Machine-learning estimates, not calculations

At the surrogate HSE06 level, C_{O}-C_{Hf} in hafnon (hafnium silicate) (remark: shallow levels aren't counted) shows a (2-/4-) CTL below the CBM of 1.43 eV.